Compound & Space group & System & Method & Remark & Result \\
\hline
a-Fe0.41W0.34B0.25 & - & - & ML-r2SCAN meta-GGA & a learned potential made the glass & formation energy per atom 0.1 eV atom⁻¹ \\
Na2LiAl3(P2As6)3 & C2 & (001) surface & ML-r²SCAN+rVV10 & - & E_vac − E_VBM 4.5 eV \\
monoclinic La3MoS6(010) & P2_1/c & from the bulk band edges & ML-r2SCAN meta-GGA & - & E_vac − E_VBM 5.1 eV \\
β-Sc1.25In0.25Ga0.5O3/β-Al0.75Ga1.25O3 on β-Ga2O3(−201) & - & - & an ML model of a dielectric-dependent hybrid+SOC & this method failed a lab check & valence band step from the second layer to the first layer 0.2 eV \\
Cu(111)–Al-terminated Ti2AlN(0001) interface & - & - & ML-r²SCAN+rVV10 & this method failed a lab check & reversible work per unit area to separate the interface into two free surfaces 3.4 J/m^2 \\
amorphous Zr0.9Al0.1O1.19N0.51 on 4H-SiC & - & - & ML-r²SCAN with hybrid band edges & a learned potential made the glass; this method failed a lab check & conduction band step from the semiconductor to the insulator -0.3 eV \\
monoclinic Mo4Nb5Ni & Pm & - & ML-r2SCAN meta-GGA & - & free-carrier plasma frequency 4.3 eV \\
1L WS2/ZrTe2 interface & - & - & ML-r²SCAN+rVV10 with HSE06 band edges & this method failed a lab check & Schottky barrier Φ_n 1.2 eV \\
C10H13BiSb2Se2 & C2/c & - & ML-r²SCAN+rVV10 & - & electron effective mass m* 1.2 m_0 \\
crystalline Mg gate electrode on Al2O3 & - & - & ML-r2SCAN meta-GGA & a learned potential made the glass; this method failed a lab check & effective workfunction Φ_eff 3.4 eV \\
NaTlTe & P4/nmm & - & ML-r²SCAN+rVV10 & - & effective hole mass 0.6 m_0 \\
glassy Si0.37As0.33Sb0.3 & - & - & ML-r2SCAN meta-GGA & a learned potential made the glass & ε(0) 20 \\
cubic YH2(110) on top of cubic C(111), coincidence cell 4 & - & - & ML-r²SCAN+rVV10 & this method failed a lab check & work per unit area to separate the interface into two free surfaces 3.8 J/m^2 \\
orthorhombic GaISe(010) & Pca2_1 & - & ML-r²SCAN+rVV10 & - & E_vac − E_VBM 6.4 eV \\
Ni(001) on YPO4(100) (zircon structure) & - & - & ML-r²SCAN+rVV10 & this method failed a lab check & reversible work per unit area to separate the interface into two free surfaces 1.0 J/m^2 \\
Y0.5Bi0.5InO3–KNbO3 heterointerface grown on SrZrO3(001) & - & - & an ML model of a dielectric-dependent hybrid+SOC & this method failed a lab check & conduction band step from the first layer to the second layer -1.8 eV \\
Rh(001) on Pd2Si(11−21) (Fe2P structure) & - & - & ML-r²SCAN+rVV10 & this method failed a lab check & reversible work per unit area to separate the interface into two free surfaces 4.2 J/m^2 \\
hexagonal F11In3Mn6O7 & P-6 & - & ML-r²SCAN+U & - & ΔH_f -2.5 eV atom⁻¹ \\
InPbSe3 & P-31m & - & ML-HSE06 hybrid DFT & - & predicted energy gap 0.0 eV \\
Hg2Zn3SeS4 & I-4m2 & (100) surface & ML-r²SCAN+rVV10 & - & γ_surf 0.5 J/m^2 \\
orthorhombic F5MgNaPd & Imma & - & ML-r2SCAN meta-GGA & - & predicted energy gap 1.2 eV \\
TiB3O6 & C2/c & - & ML-r²SCAN+U & - & K_0 80 GPa \\
amorphous Sn13S19Se63Te5 & - & - & ML-r²SCAN+rVV10 & a learned potential made the glass & elastic modulus 14 GPa \\
Tm2SiP & Cmcm & - & ML-DFT-LDA & 4f levels left out & predicted energy gap 0.0 eV \\
rhombohedral CrIn2O6Sc & R3 & at 300 K & ML-r²SCAN+U & - & k_L (no isotope scattering) 12 W/(m K) \\
trigonal Bi2InPt4Te & P-3m1 & - & ML-r2SCAN meta-GGA & - & G 29 GPa \\
trigonal B2Fr2KO12Ta3(0001) & P-31m & - & ML-r2SCAN meta-GGA & - & γ_surf 0.3 J/m^2 \\
cubic HRh6Ti2 & Fm-3m & - & ML-r2SCAN meta-GGA & - & G 133 GPa \\
monoclinic Cr11K3S18 & C2/m & - & ML-r²SCAN+rVV10 & - & κ_L (avg., isotopically pure, 300 K, r2SCAN-BTE) 5 W/(m K) \\
glassy In0.56Ge0.28W0.16O1.88 & - & - & ML-r2SCAN meta-GGA & a learned potential made the glass & ε(0) 13 \\
1L α-In2Se3 (tetrahedral In down)/Sn(100) interface & - & - & ML-r²SCAN+rVV10 with HSE06 band edges & this method failed a lab check & Schottky barrier Φ_n 0.3 eV \\
tetragonal Ca4O5Sn & I4 & at 300 K & ML-r2SCAN meta-GGA & - & k_L (no isotope scattering) 5 W/(m K) \\